This document contains no calculations or measurements, only machine-learned estimates of what each named method would give. Some random noise has been added.

For the complex binding energy (sum of the two neutral formation energies minus that of the neutral pair) of the nearest-neighbour configuration of H occupying one O site and a single Se atom replacing O in wurtzite ZnO, ML-estimated HSE06 yields 0.2 eV.
The entry for a complex of one Mn atom in place of a host Si atom and the Br_Ge substitutional defect at nearest-neighbour separation in SiGe, ordered as zinc blende (the real alloy is random) records the ML-estimated HSE06 neutral binding energy (referenced to the two isolated neutral defects, positive if pairing is favoured) as about 2.48 eV.
The relaxed film-substrate work of separation for the Ir(111)/LaPO4(001) (monazite structure) boundary decorated with Mg at 4.4 atoms per nm² (remark: this method failed a lab check: a work of adhesion's change between two substrates), according to ML-estimated r2SCAN+rVV10, is 1.4 J/m².
The ML-estimated HSE06 result for the pair stabilization energy (energy saved by combining two neutral defects into a neutral complex) of Mo substituting for Si next to a substitutional Sb atom in Si is 1.4 eV.
Modelling the 1NN complex of As at a site normally held by Ge with Ag substituting for Si in SiGe with ML-estimated HSE06, one finds that the pair dissociation energy (energy needed to split the neutral pair into isolated neutral defects) is about 1.44 eV.
System: the Ni(001)/TaN(001) (rock salt structure) boundary decorated with 12.5 atoms/nm² of S (remark: not checked against measurements); functional: ML-estimated r2SCAN; relaxed work of separation: about 1.34 J/m2.
Here the total binding energy (energy released on assembling the neutral cluster from isolated neutral defects) for the Sn2SV cluster in germanium is given by ML-estimated HSE06 as 3.6 eV.
The segregation energy (final minus initial energy as the dopant leaves the semiconductor interior for the best interface site) for one Mo atom in an interstitial position at the interface that Si(110) forms with LaGe (relaxed from COD 7222537) (remark: an idealized interface), according to ML-estimated r2SCAN, is -2.5 eV.
In this work, the pair stabilization energy (energy saved by combining two neutral defects into a neutral complex) for an extra Au atom between lattice sites and the H_P substitutional defect in adjacent positions in the zinc-blende InP lattice at the ML-estimated HSE06 level is 1.59 eV.
The ML-estimated HSE06 prediction for the binding energy (neutral pair relative to its separate neutral parts, positive if bound) of a single Si atom replacing P immediately neighbouring an extra N atom between lattice sites in zinc-blende GaP is 1.5 eV.
For the complex binding energy (sum of the two neutral formation energies minus that of the neutral pair) for P substituting for Se and the vanadium adatom in adjacent positions in the monolayer WSe2 lattice, the ML-estimated HSE06 value is 1.55 eV.
If ML-estimated HSE06 is used for the dopant-decorated vacancy BSe3V in Si, the resulting total binding energy (neutral cluster relative to all its separate neutral parts, positive if bound) is 9.0 eV.
